Learned estimates of DFT results for known or invented materials (not simulated directly):

With ML-r²SCAN+rVV10, we obtain for C16H19O2Sn [No. 2] an electron effective mass of 5.7 mₑ.